Rough figures, taken from calculations and perturbed at random

sapphire (alumina), Mg-Cu pair (Mg_Al–Cu_i)
functional: approximate HSE06
remark: Mg_Al–Cu_i can rearrange into a lower defect
complex binding energy for neutral pair from neutral constituents (positive = bound): 7.74 eV

hexagonal gallium nitride, Sc-Si pair (Sc_Ga–Si_Ga)
functional: approximate HSE06
complex binding energy for Sc_Ga^{0} + Si_Ga^{1+} → (Sc_Ga-Si_Ga)^{1+} (positive = bound): -0.11 eV

baddeleyite-type hafnium oxide, Sr-Zr pair (Sr_Hf–Zr_Hf)
functional: approximate HSE06
remark: the host may rearrange around Sr_Hf–Zr_Hf(+1); the host may rearrange around Sr_Hf(+1)
complex binding energy for Sr_Hf^{1+} + Zr_Hf^{0} → (Sr_Hf-Zr_Hf)^{1+} (positive = bound): 0.09 eV

4H-SiC (P63mc), N on C's site next to P on Si's site
functional: approximate HSE06
complex binding energy for Fermi energy at mid-gap (positive = bound): -1.29 eV